According to ML-r2SCAN+rVV10, a cubic TiN(100)/rhombohedral LaAlO3(0001) stack has an interface dipole of 0.44 eV.